Estimates for ideal, clean interfaces

a film of rhombohedral Ni<sub>3</sub>Se<sub>2</sub>(01-12) on cubic TiTc(100) was studied in estimated r²SCAN+rVV10, where its work of separation (WoS) equals 3.13 J/m2.

Within estimated r²SCAN+rVV10, Pnma Pt3Ge2(101) on Fm-3m SrO(100) (remark: this method failed a lab check: work of separation) is found to have a work of separation (WoS) of 1.08 J/m2.

R-3m B13C2(0001) on P4mm BaTiO3(100) was studied in estimated r²SCAN+rVV10 (remark: this method failed a lab check: work of separation), where its work of separation (WoS) equals 2.81 J/m2.

a film of monoclinic Ca<sub>3</sub>WO<sub>6</sub>(001) on cubic CaF<sub>2</sub>(110) was studied in estimated r²SCAN+rVV10, where its work of separation (WoS) equals 1.1 J/m2.

Within estimated r²SCAN+rVV10, a film of cubic TbAs(100) on tetragonal Ti<sub>4</sub>O<sub>5</sub>(001) is found to have a work of separation (WoS) of 1.46 J/m2.

Pm-3m MgPd(110) on Fd-3m Si(110) was studied in estimated r²SCAN+rVV10 (remark: this method failed a lab check: work of separation), where its work of separation (WoS) equals 2.63 J/m2.

Within estimated r²SCAN+rVV10, a film of trigonal GeO<sub>2</sub>(10-11) on cubic TbN(100) is found to have a work of separation (WoS) of 2.11 J/m2.

a film of cubic HfB<sub>12</sub>(100) on hexagonal Ta<sub>2</sub>GaC(0001) was studied in estimated r²SCAN+rVV10, where its work of separation (WoS) equals 5.13 J/m2.

Within estimated r²SCAN+rVV10, a film of hexagonal AlTi<sub>4</sub>N<sub>3</sub>(0001) on hexagonal Os(10-11) is found to have a work of separation (WoS) of 6.7 J/m2.

Within estimated r²SCAN+rVV10, a film of tetragonal IrO<sub>2</sub>(100) on hexagonal Ti<sub>2</sub>InN(10-10) is found to have a work of separation (WoS) of 3.94 J/m2.

Within estimated r²SCAN+rVV10, Pnma PbCl2(001) on P-3m1 Mg3Sb2(0001) is found to have a work of separation (WoS) of 0.81 J/m2.

Within estimated r²SCAN+rVV10, Al<sub>3</sub>Sc(111) in contact with K-terminated cubic perovskite-structured KMgF<sub>3</sub>(001) (remark: this method failed a lab check: a work of adhesion's change between two substrates) is found to have an interfacial cleavage energy of 0.32 J/m2.

Within estimated r²SCAN+rVV10, a film of orthorhombic CaAg(111) on hexagonal BeO(11-20) (remark: this method failed a lab check: work of separation) is found to have a work of separation (WoS) of 0.55 J/m2.

a film of tetragonal NbRu(101) on monoclinic TiO(20-1) was studied in estimated r²SCAN+rVV10, where its work of separation (WoS) equals 3.31 J/m2.

a film of orthorhombic Ti<sub>6</sub>Ge<sub>5</sub>(110) on hexagonal Mg(10-10) was studied in estimated r²SCAN+rVV10, where its work of separation (WoS) equals 1.96 J/m2.

Within estimated r²SCAN+rVV10, a film of cubic FeRh(110) on cubic YNi<sub>2</sub>(100) is found to have a work of separation (WoS) of 3.78 J/m2.